Machine-learning estimates, not calculations

Calculations on the Te_Si-Cr_i complex in silicon with ML-HSE06 (remark: shallow levels aren't counted) yield a ε(+2/+1) referenced to the valence band edge of 0.47 eV.